Estimates, from a fitted model

# ML-estimated highest zone-center phonon frequency [cm⁻¹]; ML-estimated formation enthalpy [eV/atom]; ML-estimated shear modulus [GPa]
Ti6N0.95H0.05O: 610 -1.25 75
Ba2LiIO6: 700 -2.12 48
rubidium gold iodide Rb3Au2I9: 190 -0.76 5.3
CaEuO3: 590 -3.16 56
CuPbO2: 570 -0.95 30
PTiEr: 330 -1.19 60
Ag3HO8Se2: 1400 -0.64 9
KSeCAs: 1400 -0.19 6.7
F-43m In0.27Ga0.73As: 260 -0.37 40
potassium tungsten oxide KWO2: 580 -1.77 79
Ca2GaGeAs: 290 -0.80 32
MnH4NClO6: 3200 -0.84 11
CaTi2(LaO4)2: 800 -3.58 77
RbGa(NH2)4: 3300 -0.36 14
HoAl3Y4O12: 800 -3.79 90
iron manganese tin nitride Fe0.45Mn2.55SnN0.76: 480 -0.25 56